A fitted model's guesses for known or invented materials (not simulated directly).

Crystal	Symmetry	Theory	Work function [eV]
CrHfSe4 (20-1)	C2/m	ML-r2SCAN+rVV10	5.86
LaYNiCu (100)	F-43m	ML-DFT-r2SCAN	3.45